- amorphous Bi37Nb35Fe16La12 oxide: ML-r2SCAN+rVV10 (remark: a learned potential made the glass) formation energy relative to the pure elements -2.4 eV per atom
- a-In$_{2}$O$_{3}$-ZnO-HfO$_{2}$-SnO$_{2}$ (29 mol% In$_{2}$O$_{3}$, 14.2 mol% HfO$_{2}$ and 9 mol% SnO$_{2}$, balance ZnO): ML-r2SCAN+rVV10 (remark: a learned potential made the glass) formation energy relative to the pure elements -2.0 eV per atom
- a-Si$_{0.85}$La$_{0.15}$O$_{0.49}$N$_{0.96}$: ML-r2SCAN+rVV10 (remark: a learned potential made the glass) formation energy relative to the pure elements -1.8 eV per atom
- a-Ta$_{2}$O$_{5}$-BaO (38.9 mol% Ta$_{2}$O$_{5}$, balance BaO): ML-r2SCAN+rVV10 (remark: a learned potential made the glass) formation energy relative to the pure elements -3.2 eV per atom
- amorphous Si44Te36Zr20 oxide: ML-r2SCAN+rVV10 (remark: a learned potential made the glass) formation energy relative to the pure elements -2.4 eV per atom
- a-Al$_{2}$O$_{3}$-MgO-HfO$_{2}$ (32.5 mol% Al$_{2}$O$_{3}$ and 26.5 mol% HfO$_{2}$, balance MgO): ML-r2SCAN+rVV10 (remark: a learned potential made the glass) formation energy relative to the pure elements -3.3 eV per atom
- a-Te$_{63}$Se$_{22}$Si$_{8}$Ge$_{7}$: ML-r2SCAN+rVV10 (remark: a learned potential made the glass) formation energy relative to the pure elements 0.0 eV per atom
- amorphous Ta45C47O8 at 2.305 g/cm³: ML-r2SCAN+rVV10 (remark: a learned potential made the glass) formation energy relative to the pure elements -0.5 eV per atom
- amorphous Ge21Ga18Se36Te25: ML-r2SCAN+rVV10 (remark: a learned potential made the glass) formation energy relative to the pure elements -0.3 eV per atom
- Zr$_{35}$Y$_{27}$La$_{20}$Cu$_{18}$ amorphous alloy: ML-r2SCAN (remark: a learned potential made the glass) formation energy relative to the pure elements 0.1 eV per atom
- amorphous Zn32H35Ni33 at 2.361 g/cm³: ML-r2SCAN+rVV10 (remark: a learned potential made the glass) formation energy relative to the pure elements 0.1 eV per atom
- amorphous Ge57Zn22Sn21 oxide: ML-r2SCAN+rVV10 (remark: a learned potential made the glass) formation energy relative to the pure elements -1.7 eV per atom
- a-Al$_{0.94}$Zr$_{0.06}$O$_{0.67}$N$_{0.57}$: ML-r2SCAN+rVV10 (remark: a learned potential made the glass) formation energy relative to the pure elements -2.3 eV per atom
- Co$_{84}$B$_{13}$Si$_{3}$ amorphous alloy: ML-r2SCAN (remark: a learned potential made the glass) formation energy relative to the pure elements 0.0 eV per atom
- a-Al$_{2}$O$_{3}$-SiO$_{2}$-TiO$_{2}$ (41.5 mol% SiO$_{2}$ and 10.4 mol% TiO$_{2}$, balance Al$_{2}$O$_{3}$): ML-r2SCAN+rVV10 (remark: a learned potential made the glass) formation energy relative to the pure elements -3.1 eV per atom
- a-Se$_{68}$Sb$_{23}$P$_{9}$: ML-r2SCAN+rVV10 (remark: a learned potential made the glass) formation energy relative to the pure elements -0.1 eV per atom
- a-HfO$_{2}$-SiO$_{2}$-Y$_{2}$O$_{3}$-La$_{2}$O$_{3}$ (28.4 mol% SiO$_{2}$, 6.8 mol% Y$_{2}$O$_{3}$ and 6.8 mol% La$_{2}$O$_{3}$, balance HfO$_{2}$): ML-r2SCAN+rVV10 (remark: a learned potential made the glass) formation energy relative to the pure elements -3.6 eV per atom
- a-Mg$_{0.44}$Si$_{0.24}$Y$_{0.18}$Hf$_{0.14}$O$_{0.96}$N$_{0.34}$: ML-r2SCAN+rVV10 (remark: a learned potential made the glass) formation energy relative to the pure elements -2.7 eV per atom
- amorphous SiO$_{2}$-doped Nb$_{2}$O$_{5}$ (19.8 mol% SiO$_{2}$): ML-r2SCAN+rVV10 (remark: a learned potential made the glass) formation energy relative to the pure elements -2.8 eV per atom
- a-TiO$_{2}$-Ta$_{2}$O$_{5}$-K$_{2}$O (24 mol% Ta$_{2}$O$_{5}$ and 9.3 mol% K$_{2}$O, balance TiO$_{2}$): ML-r2SCAN+rVV10 (remark: a learned potential made the glass) formation energy relative to the pure elements -3.1 eV per atom
- amorphous MgO/La$_{2}$O$_{3}$-doped SiO$_{2}$ (9.5 mol% MgO and 5.8 mol% La$_{2}$O$_{3}$): ML-r2SCAN+rVV10 (remark: a learned potential made the glass) formation energy relative to the pure elements -3.1 eV per atom
- a-Zr$_{59}$P$_{41}$: ML-r2SCAN (remark: a learned potential made the glass) formation energy relative to the pure elements -1.1 eV per atom
- a-HfO$_{2}$-Ta$_{2}$O$_{5}$-Y$_{2}$O$_{3}$ (23.3 mol% Ta$_{2}$O$_{5}$ and 13.7 mol% Y$_{2}$O$_{3}$, balance HfO$_{2}$): ML-r2SCAN+rVV10 (remark: a learned potential made the glass) formation energy relative to the pure elements -3.5 eV per atom
- a-N (density 2.554 g/cm³): ML-r2SCAN+rVV10 (remark: a learned potential made the glass) formation energy relative to the pure elements -0.1 eV per atom
- amorphous Hf78Si18Al4 oxide: ML-r2SCAN+rVV10 (remark: a learned potential made the glass) formation energy relative to the pure elements -3.6 eV per atom
- Mo$_{58}$Ca$_{42}$ amorphous alloy: ML-r2SCAN (remark: a learned potential made the glass) formation energy relative to the pure elements 0.4 eV per atom
- amorphous In69B31 oxynitride with 62% N: ML-r2SCAN+rVV10 (remark: a learned potential made the glass) formation energy relative to the pure elements -1.0 eV per atom
- Fe$_{52}$Ti$_{32}$Nb$_{12}$Zr$_{4}$ amorphous alloy: ML-r2SCAN (remark: a learned potential made the glass) formation energy relative to the pure elements 0.1 eV per atom
- a-TeO$_{2}$-SiO$_{2}$ (50 mol% SiO$_{2}$, balance TeO$_{2}$): ML-r2SCAN+rVV10 (remark: a learned potential made the glass) formation energy relative to the pure elements -2.0 eV per atom
- amorphous Zn64Sn19La17 oxide: ML-r2SCAN+rVV10 (remark: a learned potential made the glass) formation energy relative to the pure elements -2.0 eV per atom
- a-HfO$_{2}$-Al$_{2}$O$_{3}$-MgO (37.1 mol% MgO and 19.8 mol% Al$_{2}$O$_{3}$, balance HfO$_{2}$): ML-r2SCAN+rVV10 (remark: a learned potential made the glass) formation energy relative to the pure elements -3.4 eV per atom
- Ta$_{86}$Cu$_{12}$Ni$_{2}$ amorphous alloy: ML-r2SCAN (remark: a learned potential made the glass) formation energy relative to the pure elements 0.2 eV per atom